# Predictions of a model fitted to DFT for known or invented materials (not first-principles results)

KLaTe$_{2}$(11$\bar{2}$0) [R$\bar{3}$m] deposited on RbN$_{3}$(001) [I4/mcm] by ML-r²SCAN+rVV10 with HSE06 band edges => ΔE$_{v}$ (KLaTe$_{2}$ relative to RbN$_{3}$) 2.04 eV
amorphous Nb72Zr28 oxide by ML-r²SCAN+rVV10 (remark: a learned potential made the glass) => E-modulus 83 GPa